Surrogate-model predictions

1. crystalline InGaZnO4, with Ga and Zn ordered in rows, substitutional silicon on the indium sublattice paired with a tin atom occupying a zinc site: surrogate HSE06 binding energy (positive if they attract) (between neutral defects) -0.06 eV
2. diamond cubic Si in Fd-3m, complex of interstitial Fe and interstitial O: surrogate HSE06 Fermi-level-dependent binding energy at the conduction band's bottom 0.43 eV
3. zinc-blende GaAs in F-43m, one O atom in place of a host As atom next to a single Lu atom replacing Ga: ML-HSE06 stabilization energy of the pair in Lu_Ga(0) + O_As(+1) → Lu_Ga–O_As(+1) 0.88 eV
4. wurtzite AlN, C_Al-Zn_Al complex: surrogate HSE06 charge-conserving binding energy for C_Al(+1) + Zn_Al(0) → C_Al–Zn_Al(+1) 0.88 eV
5. germanium, carbon in place of one germanium atom next to zinc in place of one germanium atom: ML-estimated HSE06 neutral binding energy 0.4 eV
6. monoclinic ZrO2 in P21/c, I in place of one O atom beside substitutional Cl on the O sublattice: ML-estimated HSE06 energy released by the reaction Cl_O(+3) + I_O(+3) → Cl_O–I_O(+6) -0.44 eV
7. monoclinic HfO2 in P21/c, In replacing a Hf atom next to an extra, interstitial O atom: surrogate HSE06 binding energy (positive if they attract) (In_Hf(-1) + O_i(+1) → In_Hf–O_i(0)) 0.57 eV
8. rock-salt MgO, complex of Ag substituting for Mg and a Sn atom occupying a Mg site: ML-predicted HSE06 charge-neutral pair binding energy 2.75 eV
9. h-BN in P63/mmc, P substituting for N in the first coordination shell of the F interstitial: ML-HSE06 neutral-state association energy 2.26 eV
10. α-Al2O3, Hf on Al's site next to Te on O's site: ML-estimated HSE06 binding energy, neutral complex from neutral partners 0.63 eV
11. 4H-SiC, one Pt atom in place of a host Si atom next to C at a site normally held by Si: ML-predicted HSE06 binding energy for E_F pinned at the conduction band's bottom 0.26 eV
12. wurtzite GaN, substitutional Y on the Ga sublattice paired with an extra, interstitial F atom: surrogate HSE06 binding energy (positive if they attract) (Fermi level at the valence band's top) 0.55 eV
13. CaF2 in Fm-3m, C on Ca's site next to Ge on Ca's site: ML-HSE06 energy gain upon C_Ca(+3) + Ge_Ca(+2) → C_Ca–Ge_Ca(+5) -0.76 eV
14. zinc-blende InP, As_In-Cd_In pair: ML-estimated HSE06 binding energy (positive if they attract) (As_In(+2) + Cd_In(-1) → As_In–Cd_In(+1)) 0.65 eV
15. monoclinic Ga2O3, Ag on Ga's site next to Mg on Ga's site: estimated HSE06 binding energy when E_F lies at the conduction band's bottom -0.75 eV
16. α-quartz SiO2 in P3221, C substituting for Si and Se at a site normally held by O on neighbouring sites: ML-estimated HSE06 fixed-charge binding energy for C_Si(-2) + Se_O(0) → C_Si–Se_O(-2) 2.1 eV